ML estimates for materials that may not exist (not simulated directly).

crystal, space group, theory, remark, result
a-SiO2/molybdenum oxide/a-HfO2 heterostructure, -, ML-r2SCAN, a learned potential made the glass; this method failed a lab check; the HfO2 is largely crystalline, Vt shift -0.245 V
amorphous As32Se51S17, -, ML-r2SCAN, a learned potential made the glass, low-frequency dielectric constant 10.0
Zr3Rh3In, "Cmcm, #63", ML-r2SCAN, -, estimated energy band gap 0.00 eV
GeO(SO3), Pnma, ML-r2SCAN, -, ε∞ 3.09